Task: estimate the ML-r2SCAN+rVV10 and r2SCAN result for Mg2TeSe [I-42d, No. 122].
Answer: strongest infrared line 266 cm-1

Task: estimate the ML-DFT-r2SCAN result for Ta3Ti2VSb2 [Pmmm, No. 47].
Answer: states at Fermi level 0.75 per eV per atom

Q: What does ML-DFT-r2SCAN give for Au3Sb [Pm-3m, No. 221]?
A: The states at Fermi level with spin-orbit coupling is 0.353 per eV per atom.

Q: What does ML-DFT-r2SCAN give for LaFeC2 [Amm2, No. 38]?
A: The unscreened plasma energy of free electrons is 1.20 eV.

Q: What does ML-DFT-r2SCAN give for Al5Mg4Pd [P4/mmm]?
A: The volume is 18.1 Å³/atom.

Task: estimate the ML-DFT-r2SCAN result for Ho2Co2C3 [C2/m, No. 12] (remark: 4f moments left out).
Answer: largest spin moment within a sphere 0.73 μB

Task: estimate the ML-r2SCAN+rVV10 result for AgMgAlTe3 [Cm, No. 8].
Answer: vibrational free energy (200 K) -7.2 meV/atom

Task: estimate the ML-r2SCAN + spin-orbit coupling result for GaAlTe5 [Cm, No. 8].
Answer: r2SCAN gap with the coupling 0.72 eV